Surrogate-model predictions

ML-predicted r2SCAN+rVV10 predicts that LiF(110) with a Pd(001) overlayer (remark: this method failed a lab check: a work of adhesion's change between two substrates) has an ideal work of separation (W_sep) of 0.64 J/m².
ML-predicted r2SCAN+rVV10 predicts that TiCoSb(110) (F-43m) covered by Tl(0001) (P6₃/mmc) (remark: this method failed a lab check: work of separation) has a separation work of 1.35 J/m².
ML-predicted r2SCAN+rVV10 gives Fm-3m Cu(100) on Pm-3m FeNi3(110) a separation work of 4.04 J/m².
ML-predicted r2SCAN+rVV10 predicts that Cmcm ScGe(001) on P3121 GeO2(10-10) (remark: this method failed a lab check: work of separation) has a separation work of 2.79 J/m².
ML-predicted r2SCAN+rVV10 gives Ir(110) (Fm-3m) covered by MnSb(10-10) (P6₃/mmc) a separation work of 3.54 J/m².
ML-predicted r2SCAN+rVV10 predicts that Fm-3m AcH2(111) on Fd-3m ZrW2(111) has a separation work of 2.49 J/m².
ML-predicted r2SCAN+rVV10 gives P4/mmm CuAu(001) on Pm-3m PrCd(100) a separation work of 2.99 J/m².
ML-predicted r2SCAN+rVV10 predicts that MgI₂(0001) (P-3m1) covered by TbTe(100) (Fm-3m) (remark: this method failed a lab check: work of separation) has a separation work of 0.31 J/m².